Surrogate-model predictions

Task: estimate the ML-estimated r2SCAN+rVV10 result for NiMnSb (111) on top of CrSb (101̄0).
Answer: work of separation 2.19 J m⁻²

Q: What does ML-estimated r2SCAN+rVV10 give for YRh₂ (111) on top of HfGe₂ (010)?
A: The work of separation is 3.37 J m⁻².

Q: What does ML-estimated r2SCAN+rVV10 give for PdHg (101) on top of RbAlF₄ (100) (remark: this method failed a lab check: work of separation)?
A: The work of separation is 0.39 J m⁻².

Task: estimate the ML-estimated r2SCAN+rVV10 result for TaN (101̄0) (P6̄2m) on top of VN (100).
Answer: work of separation 3.62 J m⁻²

Q: What does ML-estimated r2SCAN+rVV10 give for P4/mmm CoPt(100) on Pm-3m TmMg(100)?
A: The work of separation is 4.8 J m⁻².

Q: What does ML-estimated r2SCAN+rVV10 give for Rh (111) on top of CaCl₂ (110) (remark: this method failed a lab check: work of separation)?
A: The work of separation is 0.57 J m⁻².

Task: estimate the ML-estimated r2SCAN+rVV10 result for Fm-3m AgBr(100) on Fm-3m CsF(100).
Answer: work of separation 0.33 J m⁻²

Task: estimate the ML-estimated r2SCAN+rVV10 result for W (110)/N-terminated Ti₃AlN (111) (remark: this method has passed no lab check, and failed one on pairs that react).
Answer: work of separation 4.79 J m⁻²

Q: What does ML-estimated r2SCAN+rVV10 give for Ca (100) on top of ScSe (100)?
A: The work of separation is 1.11 J m⁻².

Q: What does ML-estimated r2SCAN+rVV10 give for TaB (001) on top of Zn₂SnO₄ (100) [spinel (110)] (remark: this method failed a lab check: work of separation)?
A: The work of separation is 3.1 J m⁻².

Task: estimate the ML-estimated r2SCAN+rVV10 result for Pd₇Se₄ (010) on top of RbHoS₂ (0001) (remark: this method failed a lab check: work of separation).
Answer: work of separation 0.42 J m⁻²

Task: estimate the ML-estimated r2SCAN+rVV10 result for P4/mmm FePt(001) on Im-3m W(110).
Answer: work of separation 5.71 J m⁻²

Task: estimate the ML-estimated r2SCAN+rVV10 result for YP (100) on top of Si (111) (remark: this method failed a lab check: work of separation).
Answer: work of separation 1.36 J m⁻²

Q: What does ML-estimated r2SCAN+rVV10 give for In (101)/PbF₂ (110) (remark: this method failed a lab check: a work of adhesion's change between two substrates)?
A: The work of separation is 0.38 J m⁻².

Task: estimate the ML-estimated r2SCAN+rVV10 result for Cmcm BaPd(010) on P63/mmc Sr(10-10).
Answer: work of separation 0.67 J m⁻²

Task: estimate the ML-estimated r2SCAN+rVV10 result for Au (100) on top of InGaO₃ (112̄0) (remark: this method failed a lab check: work of separation).
Answer: work of separation 1.16 J m⁻²

Q: What does ML-estimated r2SCAN+rVV10 give for Sc₂C (0001) on top of WSi₂ (110)?
A: The work of separation is 3.46 J m⁻².

Q: What does ML-estimated r2SCAN+rVV10 give for Co₂AlSi₂ (0001) on top of YOF (011̄2) (remark: this method failed a lab check: work of separation)?
A: The work of separation is 1.44 J m⁻².

Task: estimate the ML-estimated r2SCAN+rVV10 result for Ni₂In₃ (011̄1) on top of Ti₂O (011̄1).
Answer: work of separation 2.27 J m⁻²

Task: estimate the ML-estimated r2SCAN+rVV10 result for tetragonal HfO₂ (001) on top of orthorhombic BaTiO₃ (100).
Answer: work of separation 1.66 J m⁻²

Task: estimate the ML-estimated r2SCAN+rVV10 result for Pnma Ir2Si(100) on Cmcm VB(001).
Answer: work of separation 5.2 J m⁻²

Q: What does ML-estimated r2SCAN+rVV10 give for Sn(100) on W5Si3(101) (W5Si3 structure) (remark: this method has passed no lab check, and failed one on pairs that react)?
A: The work of separation is 2.12 J m⁻².

Q: What does ML-estimated r2SCAN+rVV10 give for Hf (0001)/LiNbO₃ (112̄0) (remark: this method failed a lab check: a work of adhesion's change between two substrates)?
A: The work of separation is 2.78 J m⁻².

Task: estimate the ML-estimated r2SCAN+rVV10 result for Pmmn RuB2(001) on R-3m BaGeF6(01-12) (remark: this method failed a lab check: work of separation).
Answer: work of separation 0.89 J m⁻²

Q: What does ML-estimated r2SCAN+rVV10 give for TiIr₃ (111) on top of KLaTe₂ (0001) (remark: this method failed a lab check: work of separation)?
A: The work of separation is 0.42 J m⁻².

Q: What does ML-estimated r2SCAN+rVV10 give for RuAl (110) on top of Mo₃B₂ (201)?
A: The work of separation is 5.17 J m⁻².

Q: What does ML-estimated r2SCAN+rVV10 give for ThNi₂ (101̄0) on top of TaSi₂ (0001)?
A: The work of separation is 4.86 J m⁻².

Task: estimate the ML-estimated r2SCAN+rVV10 result for Ca₃SiO (001) on top of RuTe₂ (110).
Answer: work of separation 1.65 J m⁻²

Task: estimate the ML-estimated r2SCAN+rVV10 result for Co₂B (211) on top of tetragonal ZrO₂ (001) (remark: this method failed a lab check: work of separation).
Answer: work of separation 1.44 J m⁻²

Q: What does ML-estimated r2SCAN+rVV10 give for SnF₄ (001) on top of CuInSe₂ (101)?
A: The work of separation is 0.25 J m⁻².

Q: What does ML-estimated r2SCAN+rVV10 give for La₂Pd₂O₅ (100) on top of TlBr (110)?
A: The work of separation is 0.8 J m⁻².

Q: What does ML-estimated r2SCAN+rVV10 give for CuAu (101)/CaF₂ (110) (remark: this method failed a lab check: a work of adhesion's change between two substrates)?
A: The work of separation is 0.52 J m⁻².